{"formula": "Sr2Pt8P", "sg": "#38", "case": "migration of the Pt vacancy, path: the easiest", "xc": "ML-r²SCAN on a learned potential's paths", "diffusion energy barrier [eV]": 1.53}
{"formula": "MgAl2", "sg": "#70", "case": "Al hopping between interstitial positions, path: the easiest", "xc": "ML-r²SCAN on a learned potential's paths", "diffusion energy barrier [eV]": 0.15}
{"formula": "BaZrMoO6", "sg": "P-31c", "case": "O migration by the vacancy mechanism, charge: -2, path: the easiest", "xc": "ML-HSE06 on a learned potential's paths", "diffusion energy barrier [eV]": 0.92}
{"formula": "Rb2UO4", "sg": "#139", "case": "migration of the O vacancy, ion charge: -2, path: the easiest", "xc": "ML-r²SCAN on a learned potential's paths", "diffusion energy barrier [eV]": 0.68}
{"formula": "HfTi2Sn2O10", "sg": "#136", "case": "migration of the O vacancy, ion charge: -2, path: the easiest", "xc": "ML-r²SCAN on a learned potential's paths", "diffusion energy barrier [eV]": 1.14}
{"formula": "ordered Ga0.875In0.125N", "sg": "#8", "case": "migration of the Ga vacancy, ion charge: 3, path: the easiest", "xc": "ML-HSE06 on a learned potential's paths", "diffusion energy barrier [eV]": 2.07}
{"formula": "Cs2Th2Ni9Sb3As3", "sg": "#164", "case": "Cs hopping between interstitial positions, path: the easiest", "xc": "ML-r²SCAN on a learned potential's paths", "diffusion energy barrier [eV]": 0.45}
{"formula": "BaAsBSe4", "sg": "#12", "case": "migration of the Ba vacancy, ion charge: 2, path: the easiest", "xc": "ML-HSE06 on a learned potential's paths", "diffusion energy barrier [eV]": 0.79}
{"formula": "Y2Ga2Al", "sg": "Immm", "case": "Ga migration by the interstitial mechanism, path: the easiest", "xc": "ML-r²SCAN on a learned potential's paths", "diffusion energy barrier [eV]": 0.50}
{"formula": "ZrSi", "sg": "#62", "case": "Si hopping between interstitial positions, path: the easiest", "xc": "ML-r²SCAN on a learned potential's paths", "diffusion energy barrier [eV]": 1.02}
{"formula": "Mg2Pd5", "sg": "C2/c", "case": "Pd migration by the interstitial mechanism, path: the easiest", "xc": "ML-r²SCAN on a learned potential's paths", "diffusion energy barrier [eV]": 0.32}
{"formula": "CaHgSn", "sg": "#186", "case": "migration of the Ca vacancy, path: the easiest", "xc": "ML-r²SCAN on a learned potential's paths", "diffusion energy barrier [eV]": 1.56}
{"formula": "SnSb2O7", "sg": "#20", "case": "migration of the O vacancy, ion charge: -2, path: the easiest", "xc": "ML-r²SCAN on a learned potential's paths", "diffusion energy barrier [eV]": 1.05}
{"formula": "YAgSnS3", "sg": "#62", "case": "S hopping between interstitial positions, path: the easiest", "xc": "ML-HSE06 on a learned potential's paths", "diffusion energy barrier [eV]": 0.72}
{"formula": "Ga11AlO18", "sg": "#8", "case": "migration of the O vacancy, ion charge: -2, path: the easiest", "xc": "ML-r²SCAN on a learned potential's paths", "diffusion energy barrier [eV]": 1.45}
{"formula": "La3YO6", "sg": "Ia-3", "case": "La migration by the vacancy mechanism, charge: 3, path: the easiest", "xc": "ML-HSE06 on a learned potential's paths", "diffusion energy barrier [eV]": 1.99}